Surrogate-model predictions

- orthorhombic CuSe2(101)/orthorhombic PdSi(101) stack: surrogate r2SCAN+rVV10 work of separation 1.23 J/m²
- Pm-3m VTc(110) on Imma BaAg2(121): surrogate r2SCAN+rVV10 work of separation 2.15 J/m²
- hexagonal Sr(10-11)/face-centered cubic Ag(111) stack: surrogate r2SCAN+rVV10 work of separation 1.57 J/m²
- cubic Cu3Au(100)/NaCl-type NdS(100) stack: surrogate r2SCAN+rVV10 work of separation 1.74 J/m²
- Be(0001) on AlN(11−20) (wurtzite structure): surrogate r2SCAN+rVV10 (remark: this method failed its lab check) work of separation 1.76 J/m²
- body-centered cubic K(110)/tetragonal FePt(001) stack: surrogate r2SCAN+rVV10 work of separation 1.38 J/m²
- Pm-3m Ca3BiN(100) on F-43m VFeSb(110): surrogate r2SCAN+rVV10 work of separation 1.61 J/m²
- Fm-3m Pd(110) on Fm-3m MgO(100): surrogate r2SCAN+rVV10 (remark: this method failed a lab check: work of separation) work of separation 1.14 J/m²
- Fm-3m Co2MnSi(111) on Pm-3m Cu3Au(111): surrogate r2SCAN+rVV10 work of separation 3.11 J/m²
- rhombohedral Ti5Al2C3(0001)/rhombohedral perovskite LaCuO3(11-20) stack: surrogate r2SCAN+rVV10 work of separation 7.27 J/m²
- F-43m ZnTe(110) on Ibam SiSe2(010): surrogate r2SCAN+rVV10 work of separation 0.17 J/m²
- orthorhombic PdGe(101)/cubic BeS(111)A stack: surrogate r2SCAN+rVV10 (remark: this method failed a lab check: work of separation) work of separation 0.9 J/m²